Estimates for ideal, clean interfaces

## trigonal calcium magnesium nitride (10-11) with a monoclinic zinc tungstate (010) overlayer
ML-estimated r²SCAN+rVV10 results
ideal work of separation: 1.08 J/m²